These calculated values have been blurred a little, so none is exact.

If you need the binding energy of the complex (B_Si^1- + B_Si^1- -> (B_Si–B_Si)^2-, isolated defects minus complex) for B on Si's site next to B on Si's site in HfSiO4 (I41/amd), approximate r2SCAN meta-GGA gives about 0.10 eV.
Property: E(dopant in In0.5Ga0.5As) − E(dopant in InP); system: Be replacing Ga or In at the interface of In0.5Ga0.5As grown on InP(001) (1.43×10¹⁴ per cm²); approximate r2SCAN meta-GGA value: about -0.38 eV.
Here the segregation energy relative to bulk germanium for lead substituted for germanium or silicon at the interface of Ge grown on Si(111) (1.95×10¹⁴ per cm²) is given by approximate HSE06 hybrid DFT as -0.09 eV.
Within approximate r2SCAN meta-GGA, the valence band lineup (Si0.75Ge0.25 measured from Si) for the interface of Si0.75Ge0.25 grown on (110) silicon (remark: the alloy is an ordered stand-in) comes to 0.25 eV.
The entry for hexagonal VP(10-10) grown on trigonal CaMg2Sb2(10-11) (remark: this method failed a lab check: work of separation) records the approximate r2SCAN+rVV10 work of separation as about 0.96 J/m2.
In this work, the segregation energy with respect to a bulk site for sample 15 of silicon contacted by amorphous Ti0.50Si0.50 with the Si atom at site 4 of plane 2 (adjacent to 1 Ti and 4 Si) replaced by Sb at the approximate r2SCAN (VASP, relaxed, k points: 4, spin orbit: False) level is -0.5 eV.
If approximate r2SCAN meta-GGA is used for Ir in Ni at 900 K, the resulting E_seg at the most stable site is -0.66 eV.
